Values estimated by a neural network for materials that may not exist:

[ML-DFT-r2SCAN] Sc4NiSe3 in Cmcm: bulk modulus = 85 GPa
[ML-r2SCAN with HSE06 band edges] NbGa3/germanium(001) stack (remark: this method failed a lab check): electron barrier = 0.54 eV
[ML-DFT-r2SCAN] silica–crystalline Ta3AlN4 interface (remark: a learned potential made the glass): unrelaxed work of separation = 1.19 J/m²
[ML-r2SCAN+rVV10 with HSE06 band edges] monoclinic HgCdO2(100)/orthorhombic HfGeTe4(010) interface: valence offset (film less substrate) = -1.65 eV